| formula | method | interface energy [J/m^2] |
|---|---|---|
| RhBi on diamond(001) | ML-DFT-r2SCAN | 4.39 |
| ZnSe(001) contacted by ScNi2Ga | ML-DFT-r2SCAN | -0.38 |